# Machine-learning estimates (not calculations)

Y3HfHg2Se3S5 [P21/m] by ML-r²SCAN -> incompressibility 42.2 GPa
a-Ag0.06Se0.94 by ML-r2SCAN+rVV10 (remark: a learned potential made the glass) -> ΔEf 0.10 eV/atom